Calculated results with some random noise added

approximate HSE06 predicts that C on O's site next to Y on Al's site in α-Al2O3 [R-3c] (remark: C_O–Y_Al(+6) may not be converged; C_O–Y_Al(+4) may not be converged; the host may rearrange around C_O–Y_Al(+4); the host may rearrange around C_O–Y_Al(+6)) has an energy of the +6/+4 transition below the conduction band bottom of 7 eV.